# Values estimated by a neural network

When strontium on the sodium site (Sr$_\text{Na}$) in Na$_2$LiSi$_3$ (C2/c, monoclinic) is calculated with ML-hybrid DFT (HSE06) (remark: further charges may be stable), the transition level above valence band (+1/0) is 1.43 eV.
We ran ML-DD-RSH-CAM on In on Se's site in Sc4SeS5 (C2/m) (remark: further charges may be stable) and found that its transition level above valence band (+1/0) is 1.24 eV.
When interstitial O in LuNbO4 (I41/a) is calculated with ML-r2SCAN with HSE06 band edges (remark: further charges may be stable), the transition level above valence band (+1/0) is 1.00 eV.
We ran ML-hybrid DFT (HSE06) on magnesium on the copper site (Mg$_\text{Cu}$) in Cu$_2$WO$_4$ (P$\bar{1}$, triclinic) (remark: further charges may be stable) and found that its transition level above valence band (+1/0) is 1.62 eV.
We ran ML-r2SCAN with HSE06 band edges on calcium on the carbon site (Ca$_\text{C}$) in B$_{21}$C$_2$ (C2/m, monoclinic) (remark: further charges may be stable) and found that its transition level above valence band (+1/0) is 1.02 eV.
When zirconium on the iron site (Zr$_\text{Fe}$) in FeWO$_4$Cl (C2/m, monoclinic) is calculated with ML-hybrid DFT (HSE06) (remark: further charges may be stable), the transition level above valence band (+1/0) is 2.88 eV.
We ran ML-r2SCAN with HSE06 band edges on Sb on Ge's site in CuGe2BP4 (I-4) (remark: further charges may be stable) and found that its transition level above valence band (+1/0) is 0.98 eV.
We ran ML-hybrid DFT (HSE06) on the arsenic self-interstitial (As$_\text{i}$) in GdGa$_3$As$_4$ (P$\bar{4}$3m, cubic) (remark: further charges may be stable) and found that its transition level above valence band (+1/0) is 0.63 eV.
When tin on the indium site (Sn$_\text{In}$) in indium phosphide (F$\bar{4}$3m, cubic) is calculated with ML-hybrid DFT (HSE06) (remark: further charges may be stable), the transition level above valence band (+1/0) is 1.41 eV.
When F on O's site in ZrO2 (P21/c) is calculated with ML-DFT (r2SCAN) (remark: further charges may be stable), the transition level above valence band (+1/0) is 4.87 eV.
When bromine on the oxygen site (Br$_\text{O}$) in orthorhombic aluminum molybdate is calculated with ML-hybrid DFT (HSE06) (remark: further charges may be stable), the transition level above valence band (+1/0) is 3.61 eV.
We ran ML-hybrid DFT (HSE06) on Cl on O's site in SrY2O4 (Fd-3m) (remark: further charges may be stable) and found that its transition level above valence band (+1/0) is 5.07 eV.
When magnesium at an interstitial site (Mg$_\text{i}$) in Cu$_2$MoO$_4$ (Fddd, orthorhombic) is calculated with ML-DD-RSH-CAM (remark: further charges may be stable), the transition level above valence band (+1/0) is 2.41 eV.
When lithium at an interstitial site (Li$_\text{i}$) in GaSe$_2$ (P1, triclinic) is calculated with ML-hybrid DFT (HSE06) (remark: further charges may be stable), the transition level above valence band (+1/0) is 1.44 eV.
When manganese on the tantalum site (Mn$_\text{Ta}$) in indium tantalate (P2/c, monoclinic) is calculated with ML-DD-RSH-CAM (remark: further charges may be stable), the transition level above valence band (+1/0) is 0.86 eV.
We ran ML-hybrid DFT (HSE06) on F vacancy in Cs2PdF6 (Fm-3m) (remark: further charges may be stable) and found that its transition level above valence band (+1/0) is 1.41 eV.
We ran ML-hybrid DFT (HSE06) on chlorine on the sulfur site (Cl$_\text{S}$) in Ca$_3$SeS$_2$ (P$\bar{3}$m1, trigonal) (remark: further charges may be stable) and found that its transition level above valence band (+1/0) is 3.07 eV.
We ran ML-r2SCAN+rVV10 with HSE06 band edges on interstitial S in FeIn2Se3S (P21/m) (remark: further charges may be stable) and found that its transition level above valence band (+1/0) is 0.48 eV.
We ran ML-hybrid DFT (HSE06) on an arsenic-on-germanium antisite defect (As$_\text{Ge}$) in chalcopyrite magnesium germanium arsenide (remark: further charges may be stable) and found that its transition level above valence band (+1/0) is 1.11 eV.
We ran ML-DD-RSH-CAM on Ga on Mg's site in CuMg2AlSe4 (I-42m) (remark: further charges may be stable) and found that its transition level above valence band (+1/0) is 3.20 eV.
We ran ML-r2SCAN+rVV10 with HSE06 band edges on bismuth on the oxygen site (Bi$_\text{O}$) in C$_9$H$_7$NO$_4$Zn (C2/c, monoclinic) (remark: further charges may be stable) and found that its transition level above valence band (+1/0) is 1.99 eV.
When La on K's site in KBaHgAs (F-43m) is calculated with ML-DD-RSH-CAM (remark: further charges may be stable), the transition level above valence band (+1/0) is 1.12 eV.
When F on O's site in Ba3V2O8 (R-3m) is calculated with ML-hybrid DFT (HSE06) (remark: further charges may be stable), the transition level above valence band (+1/0) is 3.53 eV.
We ran ML-r2SCAN+rVV10 with HSE06 band edges on Te on Se's site in Rb2Pd3Se4 (Fddd) (remark: further charges may be stable) and found that its transition level above valence band (+1/0) is 0.01 eV.
When fluorine on the oxygen site (F$_\text{O}$) in Gd$_7$GaSi$_4$O$_{20}$ (I$\bar{4}$, tetragonal) is calculated with ML-r2SCAN with HSE06 band edges (remark: further charges may be stable), the transition level above valence band (+1/0) is 5.28 eV.
When a platinum-on-strontium antisite defect (Pt$_\text{Sr}$) in Sr$_4$PtTi$_2$O$_{10}$ (Cmce, orthorhombic) is calculated with ML-r2SCAN with HSE06 band edges (remark: further charges may be stable), the transition level above valence band (+1/0) is 1.07 eV.
We ran ML-r2SCAN with HSE06 band edges on Sb on O's site in AuAsO4 (C2/c) (remark: further charges may be stable) and found that its transition level above valence band (+1/0) is 1.79 eV.
We ran ML-hybrid DFT (HSE06) on manganese on the rhodium site (Mn$_\text{Rh}$) in Sr$_2$RhTaO$_6$ (I4/m, tetragonal) (remark: further charges may be stable) and found that its transition level above valence band (+1/0) is 0.92 eV.
We ran ML-hybrid DFT (HSE06) on a silicon-on-sodium antisite defect (Si$_\text{Na}$) in NaLiMgSiS$_4$ (P$\bar{1}$, triclinic) (remark: further charges may be stable) and found that its transition level above valence band (+1/0) is 2.74 eV.
When F vacancy in MgSb2H2F14 (Pnma) is calculated with ML-DD-RSH-CAM (remark: further charges may be stable), the transition level above valence band (+1/0) is 8.14 eV.
We ran ML-r2SCAN with HSE06 band edges on fluorine on the tellurium site (F$_\text{Te}$) in Cs$_2$YBiTe (Pbcm, orthorhombic) (remark: further charges may be stable) and found that its transition level above valence band (+1/0) is 1.08 eV.
When interstitial Cu in Mg4Mn2CdFe3C4O18 (C2221) is calculated with ML-r2SCAN with HSE06 band edges (remark: further charges may be stable), the transition level above valence band (+1/0) is 2.74 eV.